Mg8Si7SnS24 (R3m) by ML-r2SCAN+rVV10 → E_coh 4.23 eV/atom
K1 O4 Sb1 Te1 (Pmm2) by ML-r2SCAN+rVV10 → E_coh 3.97 eV/atom
Bi2 In2 Se1 Y2 (I4/mmm) by ML-r2SCAN+rVV10 → E_coh 3.94 eV/atom
Nd3 O16 V4 Y1 (Cm) by ML-r2SCAN → E_coh 6.62 eV/atom